- Rb2LiInAs2 [No. 72]: ML-r2SCAN+rVV10 bulk modulus K 25.0 GPa
- CaFeCl5 [No. 15]: ML-r2SCAN+U, with HSE06's ε∞ static relative permittivity 6.49
- Pb5TeS4 [No. 87], lead diffusion via vacancies, ion charge: 3, path: the easiest: ML-HSE06 on a learned potential's paths migration energy ΔEm 1.32 eV
- NbPd7Pt4 [No. 2]: ML-r²SCAN Drude plasma energy ħΩ_p 3.59 eV